Crystal & Space group & Functional & Wavelength of the reflectance dip [nm] \\
\hline
BaMgVIn2 & I-4m2 & ML-r2SCAN & 501 \\
rhombohedral Mn2SnC & R3m, #160 & ML-r2SCAN & 455 \\
triclinic Ca3Cu2Cr4 & P-1, #2 & ML-r2SCAN & 463 \\
TiNbAs & Pnma & ML-r2SCAN & 450 \\
trigonal Zr4Fe6RuAl & P-3m1, #164 & ML-r2SCAN & 447 \\
monoclinic Mg2Zn3In2 & C2/m, #12 & ML-r2SCAN & 639 \\
tetragonal CaFe2Al2C & P4/mmm, #123 & ML-r2SCAN & 481 \\
hexagonal Tb3Rh3Zn2Si & P-62m, #189 & ML-r2SCAN & 565 \\
tetragonal Y9Zr6Al6Cd3In2C4 & P4/nmm, #129 & ML-r2SCAN & 511 \\
orthorhombic V12IrSi3 & Pmmm, #47 & ML-r2SCAN & 439 \\
trigonal MnAl3Cr3CuSi & P31m, #157 & ML-r2SCAN & 519 \\
orthorhombic Ba3ZnAl4 & Pmmn, #59 & ML-r2SCAN & 467 \\